Machine-learning estimates for possibly hypothetical materials.

Formula, Space group, Case, Functional, Remark, Result
LaTh6Zr3BrO19, C2, -, ML-r2SCAN, -, electronic permittivity 4.60
C8H16MnN8O6, P21/c, -, ML-r2SCAN+rVV10, -, predicted band gap 2.23 eV
MoP/Ge (110) Schottky junction, -, -, ML-r2SCAN with HSE06 band edges, this method failed a lab check, electron barrier 0.52 eV
Mg7Al2Ta4Mo4N18H2, P-3m1, -, ML-r2SCAN+rVV10, -, predicted band gap 0.00 eV
BiSc3O6, I4mm, "point defect V_{O}^{0}, oxygen chemical potential at its upper limit", ML-HSE06, -, formation energy 3.94 eV
LaMn2NTe2, Cmc21, -, ML-r2SCAN, -, predicted band gap 1.26 eV
amorphous Pt81Ge9W5B5, -, -, ML-r2SCAN, a learned potential made the glass, density 14.73 g/cm³
cubic ZrO2 (111) deposited on tetragonal Ba2OTe (001), -, -, ML-r2SCAN+rVV10, this method failed a lab check, work of separation 0.45 J/m²